Surrogate-model predictions

* cubic BN, single Al atom replacing B directly beside one F atom in place of a host N atom: surrogate HSE06 (remark: shallow levels aren't counted) energy of the +2/+1 transition below the conduction band bottom 2.61 eV
* alpha-quartz SiO2 (P3221), complex of substitutional beryllium on the silicon sublattice and fluorine substituting for oxygen: ML-estimated HSE06 (remark: shallow levels aren't counted) E(0/-1) − E_VBM 1.52 eV
* rhombohedral perovskite LaAlO3, complex of one Ti atom in place of a host La atom and substitutional Re on the Al site at nearest-neighbour separation: ML-estimated HSE06 reaction energy gain for Re_Al(0) + Ti_La(0) → Re_Al–Ti_La(0) 0.6 eV
* theta-Al2O3, interstitial Cu next to interstitial Ni: ML-HSE06 fixed-charge binding energy (q = +1) 0.51 eV
* HfO2, Hf-site Y with an adjacent Hf vacancy, q = -5, polar orthorhombic: surrogate r2SCAN long-range migration barrier 2.87 eV
* zinc-blende GaAs, nearest-neighbour pair of a single Si atom replacing Ga and the Hf_Ga substitutional defect: estimated HSE06 (remark: shallow levels aren't counted) transition level below conduction band (+2/+1) 0.03 eV
* bixbyite In2O3 (Ia-3), Zn on In's site next to interstitial Na: ML-estimated HSE06 binding energy at E_F = the host's own trapped hole's level -0.1 eV
* α-CaF2, O on F's site next to Zr on Ca's site: ML-predicted HSE06 energy lowering upon pairing, O_F(-1) + Zr_Ca(+2) → O_F–Zr_Ca(+1) 2.09 eV
* C (Fd-3m), B on C's site next to vanadium (V, which isn't a vacancy) on C's site: ML-predicted DFT-HSE06 (remark: shallow levels aren't counted) E(1+/0) - E<sub>VBM</sub> 0.5 eV
* rutile SnO2, Te at an O site next to a vacant Sn site: ML-HSE06 (remark: shallow levels aren't counted) ε(+5/+3) − E_V 0.73 eV
* ZrSiO4 (I41/amd), La_Zr-V_Zr complex: ML-HSE06 binding energy for La_Zr(-1) + v_Zr(-2) → La_Zr–v_Zr(-3) 0 eV
* fcc Pt, P_Pt bound to a nearest-neighbour Pt vacancy: ML-estimated r2SCAN long-range migration barrier 0.65 eV
* wurtzite AlN, vacancy of Al next to interstitial Ni: ML-HSE06 binding energy (positive if they attract) (v_Al(0) + Ni_i(+1) → v_Al–Ni_i(+1)) 3.1 eV
* Si, Re(Si) diffusing via V(Si) in the +1 charge state, diamond-cubic: ML-r2SCAN diffusion barrier 2.01 eV
* ceria (CeO2) (Fm-3m), 1NN complex of the Si_Ce substitutional defect with Cl substituting for O: ML-predicted HSE06 binding energy (positive if they attract) (Cl_O(+3) + Si_Ce(+1) + h⁺ → Cl_O–Si_Ce(+5)) 0.95 eV
* zinc-blende SiC, Fe_C-Mg_Si pair: surrogate HSE06 binding energy when E_F lies at the conduction band's bottom 1.02 eV